Surrogate-model predictions

α-alumina (No. 167), indium-gallium pair (In_Al–Ga_Al) / ML-estimated HSE06 (remark: shallow levels aren't counted) / transition level above valence band (0/-2): 7.36 eV
CdTe (F-43m), W migration by the vacancy mechanism, zinc-blende, on Cd's site, paired with a vacancy of Cd, charge -2 / surrogate r2SCAN / migration barrier: 1.58 eV